compound	symmetry	case	theory	remark	result
tetragonal RhAl4Ge	I41/amd, #141	neutral rhodium vacancy, Rh-rich regime	ML-DFT (r2SCAN)	-	energy of formation 4.21 eV
In0.375Ga0.625As0.125P0.875–In0.125Al0.125Ga0.75As0.8125Sb0.1875 heterointerface on InAs(001)	-	-	ML-HSE06 with spin–orbit coupling	this method failed a lab check	conduction band offset of In0.125Al0.125Ga0.75As0.8125Sb0.1875 with respect to In0.375Ga0.625As0.125P0.875 -0.09 eV
InxAl1−xP (x = 0.625)–GaP1−xSbx (x = 0.0625) heterointerface on In0.5Al0.5As(001)	-	-	ML-HSE06 with spin–orbit coupling	this method failed a lab check	valence band offset of In0.625Al0.375P with respect to GaP0.9375Sb0.0625 -0.59 eV
(11-20)-oriented rhombohedral Ag4MnBr6 surface	R-3c, #167	-	ML-DFT (r2SCAN)	-	specific surface energy 0.18 J m-2